Q: What does ML-r2SCAN give for tetragonal LaVAgZn2 in I-4m2?
A: The 450 nm reflectance is 54.6 %.

Task: estimate the ML-r2SCAN result for hexagonal Ti4AgAlC2 in P-6m2.
Answer: 450 nm reflectance 45.2 %

Task: estimate the ML-r2SCAN result for monoclinic CoSe5 in P2/m.
Answer: 450 nm reflectance 52.2 %

Task: estimate the ML-r2SCAN result for orthorhombic La5Ti4Al2Si3P7 in Pca21.
Answer: 450 nm reflectance 42.3 %

Q: What does ML-r2SCAN give for EuGdP2Pd5 in C2/m?
A: The 450 nm reflectance is 43.3 %.

Q: What does ML-r2SCAN give for rhombohedral Sc4Ag2ZnSn in R-3m?
A: The 450 nm reflectance is 41.7 %.

Q: What does ML-r2SCAN give for hexagonal ZrBGe2 in P63mc?
A: The 450 nm reflectance is 51.4 %.

Q: What does ML-r2SCAN+rVV10 give for TlAmTe2 in R-3m?
A: The 450 nm reflectance is 33.5 %.